Surrogate-model predictions

When a hexagonal Sc2O2S(0001)/orthorhombic CsS(010) stack is calculated with ML-estimated r²SCAN+rVV10, the W_sep is 0.33 J m-2.
We ran ML-estimated r²SCAN+rVV10 on an orthorhombic V2C(010)/cubic Ag2O(110) stack (remark: this method failed a lab check: work of separation) and found that its W_sep is 4.62 J m-2.
When a tetragonal V5Si3(101)/orthorhombic W2C(010) stack is calculated with ML-estimated r²SCAN+rVV10, the W_sep is 5.76 J m-2.
When an orthorhombic LaCrO3(001)/SiC(110) (F-43m) stack is calculated with ML-estimated r²SCAN+rVV10, the W_sep is 3.82 J m-2.
When a cubic V3Ge(110)/SiO2(110) (I-42d) stack is calculated with ML-estimated r²SCAN+rVV10 (remark: this method failed a lab check: work of separation), the W_sep is 2.73 J m-2.
When P-3m1 Ba5Ta4O15(0001) on Fm-3m SrCl2(111) is calculated with ML-estimated r²SCAN+rVV10, the W_sep is 0.26 J m-2.
We ran ML-estimated r²SCAN+rVV10 on a W(100) (Pm-3n)/cubic Pb(100) stack and found that its W_sep is 2.66 J m-2.
We ran ML-estimated r²SCAN+rVV10 on a cubic PdGa(100)/orthorhombic CoB(001) stack and found that its W_sep is 3.71 J m-2.
When a hexagonal Mo2GaC(0001)/cubic ZrO2(111) stack is calculated with ML-estimated r²SCAN+rVV10 (remark: this method failed a lab check: work of separation), the W_sep is 1.84 J m-2.
We ran ML-estimated r²SCAN+rVV10 on a hexagonal NbN(10-10)/tetragonal MgSiAs2(100) stack (remark: this method failed a lab check: work of separation) and found that its W_sep is 1.03 J m-2.
When a hexagonal TaB2(0001)/tetragonal Mn2Au(110) stack is calculated with ML-estimated r²SCAN+rVV10, the W_sep is 4 J m-2.
We ran ML-estimated r²SCAN+rVV10 on C2/c BiO2(100) on F-43m ZnS(100) and found that its W_sep is 1.42 J m-2.
When a cubic Sr3BiN(110)/orthorhombic ThS2(100) stack is calculated with ML-estimated r²SCAN+rVV10, the W_sep is 0.97 J m-2.
When a tetragonal NbIr(100)/hexagonal NdGa2(0001) stack is calculated with ML-estimated r²SCAN+rVV10, the W_sep is 4.25 J m-2.
When an AgMg(110) coating on corundum-type Ga2O3(11−20) is calculated with ML-estimated r²SCAN+rVV10 (remark: this method failed a lab check: a work of adhesion's change between two substrates), the W_sep is 1.6 J m-2.
We ran ML-estimated r²SCAN+rVV10 on Pm-3n V3Sb(110) on Fm-3m Pt(100) and found that its W_sep is 6.65 J m-2.